According to ML-DFT-r2SCAN, a neutral Ag-site vacancy in orthorhombic scandium silver germanide (ScAgGe) in Pnma (silver chemical potential at its upper limit) has a defect formation enthalpy ΔH_f of 0.71 eV.

At the ML-DFT-r2SCAN level, a neutral O-site vacancy in monoclinic gadolinium titanium oxide (Gd2TiO5) in C2/c (oxygen chemical potential at its upper limit) shows a defect formation enthalpy ΔH_f of 6.05 eV.